Estimates for ideal, clean interfaces

Within ML-estimated r2SCAN+rVV10, ScGe(001) on an As2Te3(100) substrate (remark: this method failed a lab check: work of separation) is found to have a work of separation (WoS) of 0.97 J m⁻².